A fitted model's guesses for materials that may not exist.

With ML-r²SCAN shifted to the HSE06 gap, we obtain for monoclinic CaAl2SiO6 (C2/c, No. 15) a direct-transition absorption onset at α = 10 × 10⁴ cm⁻¹ of 7.71 eV.
With ML-r²SCAN+rVV10 shifted to the HSE06 gap, we obtain for triclinic La2CeUI4O4 (P-1, No. 2) a direct-transition absorption onset at α = 10 × 10⁴ cm⁻¹ of 3.12 eV.
With ML-r²SCAN+rVV10 shifted to the HSE06 gap, we obtain for monoclinic C12H13N3O4 (Cc, No. 9) a direct-transition absorption onset at α = 10 × 10⁴ cm⁻¹ of 3.66 eV.
With ML-r²SCAN shifted to the HSE06 gap, we obtain for orthorhombic YSF (yttrium fluorosulfide) (Pnma, No. 62) a direct-transition absorption onset at α = 10 × 10⁴ cm⁻¹ of 4.64 eV.
With ML-r²SCAN+rVV10 shifted to the HSE06 gap, we obtain for monoclinic B5H5P3OS (P21/c, No. 14) a direct-transition absorption onset at α = 10 × 10⁴ cm⁻¹ of 4.54 eV.
Calculations on tetragonal Tl2MoBr6 (I4/mmm, No. 139) with ML-r²SCAN+rVV10 shifted to the HSE06 gap yield a direct-transition absorption onset at α = 10 × 10⁴ cm⁻¹ of 2.22 eV.
Calculations on orthorhombic Ga2P3N7 (P21212, No. 18) with ML-r²SCAN shifted to the HSE06 gap yield a direct-transition absorption onset at α = 10 × 10⁴ cm⁻¹ of 5.69 eV.
With ML-r²SCAN+U shifted to the HSE06 gap, we obtain for triclinic Ac2GaOsO8 (P-1, No. 2) a direct-transition absorption onset at α = 10 × 10⁴ cm⁻¹ of 1.84 eV.
Calculations on monoclinic Rb2UO2Se2 (C2/m, No. 12) with ML-r²SCAN+rVV10 shifted to the HSE06 gap yield a direct-transition absorption onset at α = 10 × 10⁴ cm⁻¹ of 2.53 eV.
With ML-r²SCAN+rVV10 shifted to the HSE06 gap, we obtain for trigonal HgU2Br6 (P-31m, No. 162) a direct-transition absorption onset at α = 10 × 10⁴ cm⁻¹ of 2.88 eV.
With ML-r²SCAN shifted to the HSE06 gap, we obtain for orthorhombic ZnAl2SiN4 (Cmc21, No. 36) a direct-transition absorption onset at α = 10 × 10⁴ cm⁻¹ of 6.15 eV.
With ML-r²SCAN+U shifted to the HSE06 gap, we obtain for monoclinic ordered Zn0.75Mg0.25F2 (Cm, No. 8) a direct-transition absorption onset at α = 10 × 10⁴ cm⁻¹ of 8.36 eV.